Estimates for ideal, clean interfaces

| Formula | Theory | Remark | W$_{sep}$ [J m⁻²] |
|---|---|---|---|
| film of CuPd (110) on RuO$_2$ (101) | ML-r2SCAN+rVV10 | this method has passed no lab check, and failed one on pairs that react | 1.9 |
| NbP (001)/CaGeN$_2$ (001) interface | ML-r2SCAN+rVV10 | this method failed a lab check: work of separation | 2.8 |